Estimates, from a fitted model

The ML-estimated band gap characteristic of NiO$_{0.93}$F$_{0.07}$ is 3.93 eV.
The ML-estimated static dielectric constant characteristic of Ba3 F2 Ho2 O5 is 19.0.
The ML-estimated effective mass of electrons characteristic of Ir1 O14 is 8.5 m₀.
The ML-estimated coefficient of thermal expansion characteristic of N11 Sc6 Sr1 is 13.0 10⁻⁶/K.
The ML-estimated band gap characteristic of O3 Rb4 Sn1 is 2.01 eV.
The ML-estimated thermal conductivity k characteristic of Fe3NdBi2 is 2.2 W/(m K).
The ML-estimated enthalpy of formation characteristic of PbTeSe3 is -0.21 eV/atom.
The ML-estimated enthalpy of formation characteristic of rubidium magnesium triiodide (RbMgI$_3$) is -1.49 eV/atom.
The ML-estimated band gap characteristic of Tl$_2$Sn$_{0.7}$Ge$_{1.3}$S$_5$ is 1.85 eV.
The ML-estimated band gap characteristic of W$_{0.95}$Bi$_{0.05}$O$_3$ is 2.54 eV.
The ML-estimated lattice constant c characteristic of tetragonal B2 Cl1 O4 Y1 [P4/mmm] is 5.04 Å.
The ML-estimated a lattice parameter characteristic of cubic Cr2 Fe20 Sm1 (space group Fd$\bar{3}$m) is 10.48 ångströms.
The ML-estimated refractive index n characteristic of Mg2 O8 Ti3 is 2.14.
The ML-estimated thermal conductivity k characteristic of Ag3 P3 Yb2 is 3.0 W/(m K).
The ML-estimated atomic volume Ω characteristic of Cu1 Er1 Ge1 is 18.31 Å^3.
The ML-estimated band gap characteristic of Cl3 Mo1 Nd3 O6 is 2.15 eV.